Machine-learning estimates for possibly hypothetical materials

When orthorhombic Sr2Nb2O7 (010) on top of kesterite-type Cu2ZnSnS4 (100) is calculated with ML-r2SCAN+rVV10 (remark: this method failed a lab check), the work of separation is 0.30 J/m².

When orthorhombic SrV2O6 (001) on top of monoclinic V2O5 (001) is calculated with ML-r2SCAN+rVV10 (remark: this method failed a lab check), the work of separation is 0.34 J/m².

We ran ML-r2SCAN+rVV10 on hexagonal InGaO3 (0001) on top of cubic CaS (100) (remark: this method failed a lab check) and found that its work of separation is 0.87 J/m².

We ran ML-r2SCAN+rVV10 on P63/mmc Hf3Al3C5(0001) on Fd-3m Si(111), fit 4 (remark: this method failed a lab check) and found that its work of separation is 2.77 J/m².

We ran ML-r2SCAN+rVV10 on P63/mmc Zr(0001) on P3121 GaPO4(0001), fit 2 (remark: this method failed a lab check) and found that its work of separation is 3.58 J/m².

When hexagonal YCu5 (10-10) on top of tetragonal CuInSe2 (101) is calculated with ML-r2SCAN+rVV10 (remark: this method failed a lab check), the work of separation is 2.03 J/m².

When monoclinic Zn2V2O7 (110) on top of hexagonal WSe2 (0001) is calculated with ML-r2SCAN+rVV10 (remark: this method failed a lab check), the work of separation is 0.30 J/m².

When cubic K2SnCl6 (110) on top of monoclinic Cu2GeSe3 (010) is calculated with ML-r2SCAN+rVV10 (remark: this method failed a lab check), the work of separation is 0.26 J/m².